Surrogate-model predictions

cubic ZnSe(100) covered by cubic LiH(100)
functional: ML-predicted r2SCAN+rVV10
work of separation W_sep: 0.61 J/m2